Machine-learning estimates, not calculations

We ran ML-estimated HSE06 on B on the Hf sublattice directly beside Si occupying one Hf site in Hf0.5Zr0.5O2 in hafnia's polar orthorhombic form, with Hf and Zr in alternate (001) planes and found that its neutral-state association energy is 0.94 eV.
We ran estimated HSE06 on the nearest-neighbour pair of F substituting for O and a vacant Mg site in MgO (space group Fm-3m) and found that its reaction energy gain for F_O(+1) + v_Mg(-1) → F_O–v_Mg(0) is 1.02 eV.
When a nearest-neighbor pair of a vacancy on the aluminum site and the aluminum vacancy in α-Al2O3 is calculated with ML-predicted HSE06, the binding energy (positive if they attract) (v_Al(0) + v_Al(+1) → v_Al–v_Al(+1)) is 1.28 eV.
When the first-neighbour pair formed by a single Si vacancy and one Co atom in an interstitial position in 4H-SiC is calculated with ML-estimated HSE06, the binding energy (attraction positive) for v_Si(-2) + Co_i(0) → v_Si–Co_i(-2) is 4.03 eV.